{"compound": "RhNaRb₂F₆", "space_group": "Fm3̄m", "method": "ML-r2SCAN", "effective mass (holes) [m_e]": 16.5}
{"compound": "Pb₂NaBrO₆", "space_group": "P2₁/c", "method": "ML-r2SCAN", "effective mass (holes) [m_e]": 3.4}
{"compound": "AcBi2O4Br", "space_group": "P4/mmm", "method": "ML-r2SCAN", "effective mass (holes) [m_e]": 1.18}
{"compound": "Zn₁₄AgTlS₁₆", "space_group": "P3m1", "method": "ML-r2SCAN+rVV10", "effective mass (holes) [m_e]": 1.24}
{"compound": "ReSi₉Os₃Ru₂", "space_group": "Pbcn", "method": "ML-r2SCAN", "effective mass (holes) [m_e]": 0.61}
{"compound": "InAcO₃", "space_group": "Pm3̄m", "method": "ML-r2SCAN+U", "effective mass (holes) [m_e]": 1.05}
{"compound": "NiGaF₆", "space_group": "R3̄", "method": "ML-r2SCAN+U", "effective mass (holes) [m_e]": 7.6}
{"compound": "KAcTeS", "space_group": "R3m", "method": "ML-r2SCAN+rVV10", "effective mass (holes) [m_e]": 1.21}
{"compound": "C₂₄H₃₈N₄InO₄P₂S₄", "space_group": "P1̄", "method": "ML-r2SCAN+rVV10", "effective mass (holes) [m_e]": 12.8}
{"compound": "GaCaAsO", "space_group": "P1̄", "method": "ML-r2SCAN, averaged at 300 K, over all directions", "avg. m_h* [m_e]": 0.48}
{"compound": "C14H10BrN3O3S", "space_group": "P-1", "method": "ML-r2SCAN+rVV10", "effective mass (holes) [m_e]": 8.0}
{"compound": "MgCu₂Sr₂F₁₂", "space_group": "P1̄", "method": "ML-r2SCAN+U", "effective mass (holes) [m_e]": 14.3}
{"compound": "AgSb2CuSe4", "space_group": "Pmn21", "method": "ML-r2SCAN+rVV10", "effective mass (holes) [m_e]": 0.81}
{"compound": "Sr₂RbNa₂F₇", "space_group": "I4/mmm", "method": "ML-r2SCAN", "effective mass (holes) [m_e]": 6.1}
{"compound": "C₂₀H₁₅NS", "space_group": "P2₁", "method": "ML-r2SCAN, without spin-orbit coupling, averaged at 300 K, over all directions", "avg. m_h* [m_e]": 8.9}
{"compound": "SrLu₂O₄", "space_group": "C2/m", "method": "ML-r2SCAN", "effective mass (holes) [m_e]": 2.50}